Machine-learning estimates, not calculations

According to ML-estimated hybrid DFT (HSE06), the Mo–Zn complex (Mo_Ga–Zn_Ga) in beta-Ga2O3 in No. 12 has a binding energy (positive if they attract) (Mo_Ga(+1) + Zn_Ga(-1) → Mo_Ga–Zn_Ga(0)) of 0.51 eV.
At the estimated hybrid DFT (HSE06) level, the Ge–S complex (Ge_Al–S_O) in α-Al2O3 shows a binding energy (positive if they attract) (between neutral defects) of 0.73 eV.